These calculated values have been blurred a little, so none is exact.

The E_seg (bulk → site) that approximate r2SCAN (VASP, unrelaxed) assigns to B substituting for Ge in the amorphous layer at the Ti0.50(Si,Ge)0.50/Si0.5Ge0.5 interface (site 3, coordinated by 4 Ti and 3 Si, wide sample 3) is -1.0 eV.
For Sb_i migration in diamond-cubic carbon (Fd-3m, #227, singly positive, unpaired electrons: 2) (remark: The final single points moved r2SCAN's barrier by +0.16 eV, so it depends on the k-points, or on which electronic state a run finds; If the spin changes on the way, to 0 unpaired electrons, the barrier in r2SCAN could be as low as 5.20 eV; If the spin changes on the way, to 0 unpaired electrons, the barrier in HSE06 could be as low as 5.27 eV), we find the approximate r2SCAN meta-GGA Em (3D) to be 6.23 eV.
For reference, the approximate r2SCAN meta-GGA E(d = 3.38 Å) − E(nearest pair) for q = 0 (lowest found) for the C–P complex (C_N–P_Si) in beta-trisilicon tetranitride (P63/m, #176) is 1.1 eV.
Approximate r2SCAN+rVV10 with HSE06 band edges puts the barrier height for holes going from SrCaGe to ZnTe for the orthorhombic SrCaGe(100)/zinc-blende zinc telluride (110) interface at about 1.18 eV.
The approximate r2SCAN with HSE06 band edges value of the φBp for tetraberyllium boride deposited on 3C-SiC(001) (remark: this method failed its lab check) is 2.18 eV.
For the Ge/Si(111) heterostructure with an interfacial Ge or Si atom replaced by Sb (1.95×10¹⁴ per cm²), the approximate HSE06 hybrid DFT partitioning energy (bulk Ge minus bulk Si) is 0.34 eV.
